Surrogate-model predictions

According to ML-predicted r²SCAN+rVV10, a Zr$_5$Al$_3$C(10$\bar{1}$1) (P6$_3$/mcm)/RbDyS$_2$(10$\bar{1}$4) (R$\bar{3}$m) stack (remark: this method failed a lab check: work of separation) has a work of separation of 1.62 J/m².
According to ML-predicted r²SCAN+rVV10, a RuB$_2$(110) (Pmmn)/HfRu(111) (Pm$\bar{3}$m) stack has a work of separation of 4.46 J/m².
At the ML-predicted r²SCAN+rVV10 level, a LiTl(100) (Pm$\bar{3}$m)/Mo$_3$Si(100) (Pm$\bar{3}$n) stack shows a work of separation of 2.45 J/m².
According to ML-predicted r²SCAN+rVV10, a Bi(01$\bar{1}$2) (R$\bar{3}$m)/La$_2$O$_3$(0001) (P$\bar{3}$m1) stack (remark: this method failed a lab check: work of separation) has a work of separation of 0.41 J/m².
According to ML-predicted r²SCAN+rVV10, a Ta$_2$Se(001) (P4/nmm)/SiO$_2$(001) (P4$_1$2$_1$2) stack (remark: this method failed a lab check: work of separation) has a work of separation of 0.87 J/m².
At the ML-predicted r²SCAN+rVV10 level, a Cu$_3$NbSe$_4$(110) (P$\bar{4}$3m)/LaLuO$_3$(100) (Pnma) stack shows a work of separation of 0.99 J/m².
At the ML-predicted r²SCAN+rVV10 level, a TiSe(10$\bar{1}$0) (P6$_3$/mmc)/Ba$_2$HfS$_4$(001) (I4/mmm) stack (remark: this method failed a lab check: work of separation) shows a work of separation of 0.78 J/m².
According to ML-predicted r²SCAN+rVV10, an InGaO$_3$(0001) (P6$_3$/mmc)/ZnSnF$_6$(01$\bar{1}$2) (R$\bar{3}$) stack has a work of separation of 0.91 J/m².
According to ML-predicted r²SCAN+rVV10, a ThN(111) (Fm$\bar{3}$m)/SrAg$_5$(0001) (P6/mmm) stack has a work of separation of 2.47 J/m².
According to ML-predicted r²SCAN+rVV10, a ScPt$_3$(111) (Pm$\bar{3}$m)/Ba$_2$MgWO$_6$(111) (Fm$\bar{3}$m) stack (remark: this method failed a lab check: work of separation) has a work of separation of 2.01 J/m².
According to ML-predicted r²SCAN+rVV10, a Pt$_2$Si(101) (I4/mmm)/CoGe$_2$(110) (Cmce) stack has a work of separation of 2.69 J/m².
At the ML-predicted r²SCAN+rVV10 level, a Ni$_3$Sn$_4$(100) (C2/m)/SrSn(001) (Cmcm) stack shows a work of separation of 1.82 J/m².